* C13H6O4S5 [Cm, #8]: ML-r2SCAN+rVV10 hole mass 5.1 m_e